Estimates from a network trained on simulations for possibly hypothetical materials:

We ran ML-r2SCAN meta-GGA on Eu3Dy2Si3 (space group C2/m) and found that its largest principal value of ω_p is 1.34 eV.
When Pt₄CuSb₃ (space group Ibam, No. 72) is calculated with ML-r2SCAN+rVV10, the largest principal value of ω_p is 4.92 eV.
We ran ML-r2SCAN meta-GGA on Sc₃Zr₃RhS₂ (space group P6̄2m, No. 189) and found that its largest principal value of ω_p is 4.24 eV.
We ran ML-r2SCAN meta-GGA on Ba₂AgGa₇ (space group P4̄m2, No. 115) and found that its largest principal value of ω_p is 4.52 eV.
We ran ML-r2SCAN meta-GGA on Al₁₂Cu₅Bi (space group Immm, No. 71) and found that its largest principal value of ω_p is 5.79 eV.
We ran ML-r2SCAN+rVV10 on CuZn₂ (space group P2₁/m, No. 11) and found that its largest principal value of ω_p is 8.86 eV.
When YIrW (space group Pnma, No. 62) is calculated with ML-r2SCAN meta-GGA, the largest principal value of ω_p is 3.76 eV.
When Ta₄TeAs₄SeS₂ (space group P3m1, No. 156) is calculated with ML-r2SCAN meta-GGA, the largest principal value of ω_p is 2.77 eV.
We ran ML-r2SCAN meta-GGA on ZrPd₅Ba₂ (space group Pbam, No. 55) and found that its largest principal value of ω_p is 2.63 eV.
When MgMnSbO₆ (space group P312, No. 149) is calculated with ML-r2SCAN+U, the largest principal value of ω_p is 1.47 eV.
We ran ML-r2SCAN meta-GGA on Sr₃La₃AlAg (space group Fmmm, No. 69) and found that its largest principal value of ω_p is 2.33 eV.
We ran ML-r2SCAN meta-GGA on Ti6RhPd5 (space group C2/m) and found that its largest principal value of ω_p is 3.91 eV.
We ran ML-r2SCAN meta-GGA on V3ScAu4 (space group P4/mmm) and found that its largest principal value of ω_p is 4.10 eV.
We ran ML-r2SCAN meta-GGA on La₈SiAs₄CSe₂ (space group P3m1, No. 156) and found that its largest principal value of ω_p is 1.12 eV.
When CuTe (copper monotelluride) (space group Cmcm, No. 63) is calculated with ML-r2SCAN meta-GGA, the largest principal value of ω_p is 5.67 eV.
We ran ML-r2SCAN meta-GGA on Hf2Ca (space group I4/mmm) and found that its largest principal value of ω_p is 3.30 eV.